# Surrogate-model predictions for materials that may not exist

[ML-DFT-r2SCAN] (Al,Tl)O_x-inserted amorphous SiO2/HfO2 (inserted cations: 75% Al, 25% Tl) (remark: a learned potential made the glass; this method failed a lab check; the HfO2 is largely crystalline): threshold voltage shift = -0.313 V
[ML-DFT-r2SCAN] amorphous SiO2/HfO2 with an oxide layer of 75% V and 25% Te (remark: a learned potential made the glass; this method failed a lab check; the HfO2 is largely crystalline): threshold voltage shift = -0.474 V
[ML-DFT-r2SCAN] (Th,Ti)O_x-inserted amorphous SiO2/HfO2 (inserted cations: 75% Th, 25% Ti) (remark: a learned potential made the glass; this method failed a lab check; the HfO2 is largely crystalline): threshold voltage shift = -0.299 V
[ML-DFT-r2SCAN] SiO2/HfO2 (amorphous, oxide dipole layer with B/Lu = 50/50, B + Lu dose: 10.9×10¹⁴ atoms/cm²) (remark: a learned potential made the glass; this method failed a lab check; the HfO2 is largely crystalline): threshold voltage shift = -0.186 V
[ML-DFT-r2SCAN] amorphous SiO2/HfO2 with an oxide layer of 50% Ba and 50% Tm (remark: a learned potential made the glass; this method failed a lab check; the HfO2 is largely crystalline): threshold voltage shift = -0.888 V
[ML-DFT-r2SCAN] a-SiO2/TeO_x/a-HfO2 (10.9×10¹⁴ Te atoms/cm² in the interlayer) (remark: a learned potential made the glass; this method failed a lab check; the HfO2 is largely crystalline): threshold voltage shift = -0.913 V
[ML-DFT-r2SCAN] amorphous SiO2/HfO2 with an oxide layer of 50% Sr and 50% Te (remark: a learned potential made the glass; this method failed a lab check; the HfO2 is largely crystalline): threshold voltage shift = -0.909 V
[ML-DFT-r2SCAN] (W,P)O_x-inserted amorphous SiO2/HfO2 (inserted cations: 75% W, 25% P) (remark: a learned potential made the glass; this method failed a lab check; the HfO2 is largely crystalline): threshold voltage shift = -0.269 V